{"formula": "In3Mn13", "sg": "Amm2, no. 38", "xc": "ML-DFT-r2SCAN", "plasma energy ħω_p [eV]": 2.7}
{"formula": "ordered Ca0.5Sr0.5As2", "sg": "F-43m, no. 216", "xc": "ML-DFT-r2SCAN", "plasma energy ħω_p [eV]": 2.4}
{"formula": "Ir2RuHf", "sg": "P4/mmm, no. 123", "xc": "ML-DFT-r2SCAN", "plasma energy ħω_p [eV]": 6.7}
{"formula": "Sr2PtGeC", "sg": "P21/m", "xc": "ML-DFT-r2SCAN", "plasma energy ħω_p [eV]": 3.2}
{"formula": "PdNiSr2", "sg": "R3m, no. 160", "xc": "ML-r2SCAN+rVV10", "plasma energy ħω_p [eV]": 2.6}
{"formula": "Zn2Cu4Ga3", "sg": "C2/m, no. 12", "xc": "ML-DFT-r2SCAN", "plasma energy ħω_p [eV]": 7.3}
{"formula": "TaMn3GaGe19Ru9", "sg": "P-62m", "xc": "ML-DFT-r2SCAN", "plasma energy ħω_p [eV]": 1.8}
{"formula": "Ir5Cu3Fe10Al2", "sg": "Cmmm, no. 65", "xc": "ML-DFT-r2SCAN", "plasma energy ħω_p [eV]": 3.7}